Estimates, from a fitted model

# ML-estimated energy gap [electron-volts]; ML-estimated bulk modulus B [gigapascals]; ML-estimated Debye temperature [kelvin]
KSnAsSe₅: 1.60 17.8 161
Sr₂Ge₀.₉₆Si₀.₀₄O₄: 5.12 87 402
AgBiAs₂Se₆: 1.02 35.6 174
K₂S₀.₂Se₀.₈: 1.90 19.1 206
CaNb₂Bi₂O₉: 3.64 84 368
AlN₀.₇As₀.₃: 2.43 146 640
Rb₃CdBr₅: 4.46 13.3 129
MgH₂S₂O₈: 8.15 36.4 445
Sb₂O₂.₄S₀.₆: 2.72 26.8 246
La₁.₆Nd₀.₄PO₂: 0.92 92 310
Li₂CdSiSe₀.₀₂S₃.₉₈: 3.66 48.5 320
Tl₂Se₃: 1.08 22.2 125
Rb2AgAu0.85Sb0.15Br6: 1.46 17.6 121
Eu₅GeCl₆O₄: 2.33 51 242
Cu₀.₁Ca₀.₉Ce₂S₄: 2.04 72 302
H2WO3F2 [Pmn21]: 4.51 24.7 271
Gd₁₀Hf₆O₂₇: 5.33 144 394
BaI₂O₈: 3.54 40.0 249
Ca₃Fe₂Re₂O₅: 0.49 128 372
Sr₃CsTe₄: 2.72 27.4 165
AgCdSbS₃: 1.91 35.9 184
Cu₀.₁HfSe₁.₇Te₀.₃: 0.60 43.9 192
Ba₂.₆₅Sr₀.₃₅V₂O₈: 3.65 70 335
Ca₁.₉₅Co₀.₀₅Ge₂O₇Zn: 4.29 89 336